At the ML-r2SCAN+U and HSE06 level, CaGe2NiO6 (Pmc2_1, orthorhombic) shows an electronic permittivity of 3.66.